Rough figures, taken from calculations and perturbed at random.

In the case of a Nb–Ge defect pair (Nb_{Zr}–Ge_{Zr}) in monoclinic ZrO2 (P21/c), the E(2−/3−) - E_VBM from approximate HSE is about 5.59 eV.
The approximate HSE data give the E(0/2−) - E_VBM for an Al–Al defect pair (Al_{Si}–Al_{Si}) in hafnon (HfSiO4) as 1.49 eV.
Note on La on Zr's site next to Y on Hf's site in HfZrO4 (Pc, an ordered alloy): E(0/2−) - E_VBM with approximate PBE0 is 1.6 eV.
In the case of a vacancy on the O sublattice (V_{O}) in wurtzite BeO (P63mc), the E(2+/+) - E_VBM from approximate r²SCAN is 3.27 eV.
Within the approximate HSE approximation, the E(2+/0) - E_VBM for a vacancy–Hf defect pair (V_{La}–Hf_{Al}) in rhombohedral LaAlO3 (remark: the host may rearrange around Hf_Al–v_La(+2); a lower state of Hf_Al–v_La(+2) may be missing; the host may rearrange around Hf_Al–v_La(0)) takes the value about -0.17 eV.
Estimated E(−/2−) - E_VBM for a H–Hf defect pair (H_{i}–Hf_{La}) in A-La2O3 (remark: a level of Hf_La–H_i(-1) may be missing; a level of Hf_La–H_i(-2) may be missing) (approximate HSE): 4.91 eV.
We consider a Sc–La defect pair (Sc_{Hf}–La_{Hf}) in HfZrO4 (Pc, ordered alloy structure) (remark: the host may rearrange around La_Hf–Sc_Hf(+1); the host may rearrange around La_Hf–Sc_Hf(0)), for which the approximate HSE E(+/0) - E_VBM is 0.51 eV.
Turning to a Na–C defect pair (Na_{i}–C_{O}) in α-quartz SiO2 (P3221), the approximate HSE E(0/−) - E_VBM amounts to 4.89 eV.
Density functional theory with approximate r²SCAN puts the E(+/0) - E_VBM for a vacancy–Na defect pair (V_{Mg}–Na_{Mg}) in MgO at about -0.1 eV.
The short answer is that the approximate r²SCAN E(−/2−) - E_VBM for B on Si's site next to N on O's site in Si2N2O (Cmc21) is 3.11 eV.
